Nb(110) on top of C(001) (diamond type) / ML-r2SCAN+rVV10 with HSE06 band edges / φBn: 4.18 eV
orthorhombic Ta-Nb-Mo compound Ta4NbMo3 in Pmmm, No. 47 / ML-DFT-r2SCAN / elastic shear modulus: 63 GPa
P63/mmc Ta2AlC(0001) on P63/mmc Tm(0001) / ML-r2SCAN+rVV10 (remark: this method failed a lab check) / work per unit area to separate the interface into two free surfaces: 3.68 J/m2
K4SiAs3Pb4 in Pnma / ML-r2SCAN+rVV10 (remark: without LO-TO splitting) / ω_max(Γ): 357 cm⁻¹
cubic Ti-Zr-Sr compound Ti3ZrSr4 in Pm-3m, No. 221 / ML-DFT-r2SCAN / average linear thermal expansivity at T = 300 K: 14.8 ppm/K
trigonal barium platinum vanadium oxide BaPtV2O8 in P-3m1, No. 164 / ML-DFT-r2SCAN / CBM effective mass: 2.54 m0
Ge0.71La0.29OxNy glass (N/(N+O) = 0.72) / ML-r2SCAN with HSE06's shift (remark: a learned potential made the glass; this method failed a lab check) / estimated optical band gap Eg from the Tauc plot: 3.19 eV
orthorhombic copper strontium oxide CuSr3O4 in Pmc21, No. 26 / ML-r2SCAN+U+rVV10 / enthalpy of formation: -2.52 eV atom⁻¹
interface between Cr3Si and InGaAs2(001) / ML-DFT-r2SCAN / specific interfacial energy: 1.98 J/m2
CoGd in Pmma, (101) surface / ML-DFT-r2SCAN / surface energy γ: 1.05 J/m2
cubic Ca-Ni-Zn compound Ca3Ni4Zn4 in I-43m, No. 217 / ML-DFT-r2SCAN / bulk modulus: 80 GPa
Sr4Fe3PdSi4 in Pm / ML-r2SCAN+rVV10 / enthalpy of formation: -0.41 eV atom⁻¹
orthorhombic calcium pyrotantalate in Cmcm, No. 63, neutral tantalum vacancy (V_{Ta}), Ta-rich growth conditions / ML-DFT-r2SCAN / formation enthalpy: 15.56 eV
crystalline W3YN4 on amorphous Al2O3 with 4.5 O/nm² between them / ML-DFT-r2SCAN (remark: a learned potential made the glass; this method failed a lab check) / effective work function (EWF): 4.45 eV
SrLaTi18Ge5 in Pmmn / ML-DFT-r2SCAN / estimated energy gap: 0.00 eV
Sb24Se19Si12Te45 glass / ML-r2SCAN with HSE06's shift (remark: a learned potential made the glass; this method failed a lab check) / estimated optical band gap Eg from the Tauc plot: 1.03 eV